Surrogate-model predictions

Q: What does estimated HSE06 give for the V_Ge-Cu_i pair in diamond-cubic Ge (space group Fd-3m) (remark: shallow levels aren't counted)?
A: The transition level above valence band (-2/-3) is 0.54 eV.

Q: What does ML-HSE06 give for an interstitial Fe atom in the first coordination shell of substitutional Sb on the Si site in silicon (remark: shallow levels aren't counted)?
A: The transition level for +2/+1 relative to the VBM is 0.34 eV.